a (102)-oriented C<sub>7</sub>H<sub>8</sub>N<sub>2</sub>O<sub>3</sub> surface in Pbca was studied in ML-RPBE, where its COOH adsorption energy using the revised PBE functional of Hammer, Hansen and Nørskov equals 0.21 eV.
Within ML-RPBE, the (11-24) surface of NaSc2S3 in P63/mmc is found to have a ΔE_Cl (RPBE) of -2.01 eV.